Properties predicted by machine learning (not first-principles results):

Calculations on neutral V_Si in Al4AuSi7 (space group I212121) (Si-rich) with ML-r2SCAN yield a formation enthalpy of 1.08 eV.